ML-r2SCAN meta-GGA predicts that Li dissolved in Ti at 600 K has a segregation free energy at grain boundaries (ΔF$_{seg}$) of -0.16 eV.
ML-DFT (PBEsol) gives Mo$_{3}$CaLi$_{4}$O$_{12}$ (space group P2/c) a formation energy per atom of -2.29 eV atom⁻¹.
ML-DD-RSH-CAM predicts that a N antisite on the Y site in YLa$_{3}$N$_{4}$ (space group P2/c) (remark: further charges may be stable) has a charge-state transition level (+1/0) referenced to the VBM of 0.60 eV.
ML-HSEsol gives W$_{2}$Ta$_{2}$O$_{11}$ (space group P$\bar{1}$) an ε(0) of 38.6.